Estimated by a model fitted to DFT

crystal & method & remark & work of separation [J/m²] \\
\hline
MgPd (111)/RbErO$_2$ (10-14) & ML-estimated r2SCAN+rVV10 & this method failed a lab check: work of separation & 0.98 \\